Estimated by a model fitted to DFT

Within surrogate r2SCAN+rVV10, the cubic Co₂MnSi(110)/cubic PtSn₂(110) interface is found to have a W_sep of 2.46 J/m^2.
P6/mmm TaB2(10-12) on P-3m1 TiSe2(0001) was studied in surrogate r2SCAN+rVV10, where its W_sep equals 1.52 J/m^2.
Within surrogate r2SCAN+rVV10, the cubic Ca₃BiN(110)/cubic BaZrO₃(110) interface is found to have a W_sep of 0.69 J/m^2.
Within surrogate r2SCAN+rVV10, Cmcm FeAl6(111) on R-3m KYS2(0001) (remark: this method failed a lab check: work of separation) is found to have a W_sep of 0.24 J/m^2.